Properties predicted by machine learning.

We ran ML-HSE on a CaGe(PO4)2(11-2) slab [C2/m, monoclinic] (from the bulk band edges) and found that its valence band maximum below the vacuum level is 9.14 eV.
We ran ML-HSE on a Eu2Mg(BO3)2(001) slab [C2/m, monoclinic] (from the bulk band edges) and found that its valence band maximum below the vacuum level is 2.99 eV.
When a LiI·H2O(210) slab [Pmma, orthorhombic] (from the bulk band edges) is calculated with ML-HSE, the valence band maximum below the vacuum level is 6.54 eV.
When an AgInSnS4(100) slab [P4_122, tetragonal] (from the bulk band edges) is calculated with ML-r2SCAN+rVV10, the valence band maximum below the vacuum level is 6.21 eV.